Estimates, from a fitted model

Columns: ML-estimated coefficient of thermal conductivity [W/(cm K)]; ML-estimated polycrystalline shear modulus [GPa]
Ca2.808Sr0.15Mn0.003Fe0.099Al1.94Si3O12 0.068 106
Sn2Ag [I4/mcm, tetragonal] 0.300 14.9
KHgP 0.0206 19.4
InAsS3 0.0111 17.1
AgGa0.75Sb0.25Te2 0.0059 15.3
KGaS2 [Fd-3m] 0.0299 13.9
CsSnTe7Ag5Bi2 0.00221 11.8
TeO 0.0432 24.0
SbMo2S4 0.052 34.3
Na6CdS4 0.0253 16.5
CuCS3 0.0195 12.5
MgSnP2 [I-42d, tetragonal] 0.080 28.3
CaCd0.4Zn1.6Sb2 0.0181 20.2
Ca7Ge2CO5 0.0308 46.9
RbZnCl3 0.0072 7.9
MnV4NiSbAs3 0.0411 57